Crystal, Symmetry, Method, Estimated band-gap energy [eV]
C11H16BrN, "R-3m, No. 166", ML-r2SCAN+rVV10, 4.01
Co2As2O7, "P-1, No. 2", ML-r2SCAN+U, 2.70